Surrogate-model predictions

We ran ML-r2SCAN+rVV10 on rhombohedral Ti2O3(0001) on rhombohedral PdCoO2(0001) and found that its interfacial work of separation is 5.31 J/m2. When rhombohedral Al2O3(11-23) on cubic Ar(100) is calculated with ML-r2SCAN+rVV10, the interfacial work of separation is 0.18 J/m2. When hexagonal LaGa2(10-12) on cubic BaO(100) is calculated with ML-r2SCAN+rVV10 (remark: this method failed a lab check: work of separation), the interfacial work of separation is 1.03 J/m2. When trigonal Cs2PtC2(11-20) on rhombohedral InBO3(10-11) is calculated with ML-r2SCAN+rVV10, the interfacial work of separation is 1.01 J/m2. When orthorhombic Fe3C(010) on tetragonal YPO4(110) is calculated with ML-r2SCAN+rVV10 (remark: this method failed a lab check: work of separation), the interfacial work of separation is 0.91 J/m2. We ran ML-r2SCAN+rVV10 on body-centered cubic W(100) on rhombohedral SrZrN2(10-14) (remark: this method failed a lab check: work of separation) and found that its interfacial work of separation is 2.33 J/m2. When γ-Ca2GeO4(010) on polar orthorhombic ZrO2(210) is calculated with ML-r2SCAN+rVV10, the interfacial work of separation is 2.24 J/m2. When C2/m NbAs2(10-1) on I41/amd HfSiO4(101) is calculated with ML-r2SCAN+rVV10 (remark: this method failed a lab check: work of separation), the interfacial work of separation is 0.65 J/m2. When I4/mmm TiGa3(112) on P63/mmc Tb(0001) is calculated with ML-r2SCAN+rVV10, the interfacial work of separation is 2.84 J/m2. We ran ML-r2SCAN+rVV10 on cubic Ti2C(111) on rhombohedral PtTe(0001) and found that its interfacial work of separation is 2.83 J/m2. We ran ML-r2SCAN+rVV10 on Ca(001) on MgO(110) (rock salt structure) (remark: this method failed a lab check: a work of adhesion's change between two substrates) and found that its interfacial work of separation is 1.68 J/m2. When Y(0001) on an OsO2(101) (rutile structure) substrate is calculated with ML-r2SCAN+rVV10 (remark: this method has passed no lab check, and failed one on pairs that react), the interfacial work of separation is 4.68 J/m2. We ran ML-r2SCAN+rVV10 on trigonal PtSe2(0001) on tetragonal ZnF2(100) (remark: this method failed a lab check: work of separation) and found that its interfacial work of separation is 0.32 J/m2. When hexagonal AuSn(0001) on orthorhombic Pd3S(001) is calculated with ML-r2SCAN+rVV10, the interfacial work of separation is 2.44 J/m2. We ran ML-r2SCAN+rVV10 on orthorhombic PtGe(101) on tetragonal Ni2B(110) and found that its interfacial work of separation is 3.69 J/m2. When hexagonal HfB2(10-11) on CsCl-type ErMg(110) is calculated with ML-r2SCAN+rVV10, the interfacial work of separation is 2.89 J/m2. When tetragonal TaTe4(110) on monoclinic Pt5Se4(001) is calculated with ML-r2SCAN+rVV10, the interfacial work of separation is 0.54 J/m2. We ran ML-r2SCAN+rVV10 on Pmmn TaNi3(010) on I41md NbAs(001) and found that its interfacial work of separation is 4.75 J/m2. When cubic PdCu3(110) on rhombohedral Sb(0001) is calculated with ML-r2SCAN+rVV10, the interfacial work of separation is 1.85 J/m2. When NiAl(110) on a ZrSiO4(101) (zircon structure) substrate is calculated with ML-r2SCAN+rVV10 (remark: this method failed a lab check: a work of adhesion's change between two substrates), the interfacial work of separation is 1.14 J/m2. We ran ML-r2SCAN+rVV10 on P4/mmm CoPt(001) on P63/mmc Pm(0001) and found that its interfacial work of separation is 4.35 J/m2. We ran ML-r2SCAN+rVV10 on α-Co2Si(100) on tetragonal Ti5Se4(110) and found that its interfacial work of separation is 2.95 J/m2. We ran ML-r2SCAN+rVV10 on Pm-3m LuMg(110) on I4/mmm NbPd3(101) and found that its interfacial work of separation is 3.63 J/m2. We ran ML-r2SCAN+rVV10 on Fm-3m Cs2SnCl6(111) on I4/mcm RbN3(100) and found that its interfacial work of separation is 0.32 J/m2. We ran ML-r2SCAN+rVV10 on L12 ScRh3(110) on hexagonal YSi2(10-10) and found that its interfacial work of separation is 4.48 J/m2. We ran ML-r2SCAN+rVV10 on orthorhombic InS(100) on cubic Rb2O(110) and found that its interfacial work of separation is 0.96 J/m2. When matlockite-type BaHBr(001) on cubic PbSe(100) is calculated with ML-r2SCAN+rVV10, the interfacial work of separation is 0.41 J/m2. We ran ML-r2SCAN+rVV10 on tetragonal TaMoN(001) on monoclinic HfTe3(001) and found that its interfacial work of separation is 1.4 J/m2. When L12 NbRh3(100) on orthorhombic PdSi(011) is calculated with ML-r2SCAN+rVV10, the interfacial work of separation is 3.96 J/m2. We ran ML-r2SCAN+rVV10 on full-Heusler Co2FeGa(111) on trigonal Ta2C(0001) and found that its interfacial work of separation is 5.39 J/m2. When orthorhombic LaYO3(100) on monoclinic XeF4(10-2) is calculated with ML-r2SCAN+rVV10, the interfacial work of separation is 2.04 J/m2. We ran ML-r2SCAN+rVV10 on orthorhombic Pd3B(110) on cubic RuAl(100) and found that its interfacial work of separation is 4.45 J/m2.